Surrogate-model predictions for known or invented materials:

With ML-r2SCAN, we obtain for Mn<sub>3</sub>V<sub>9</sub>Co<sub>2</sub>Si<sub>2</sub> in No. 111 a CIELAB lightness L* of 81.8.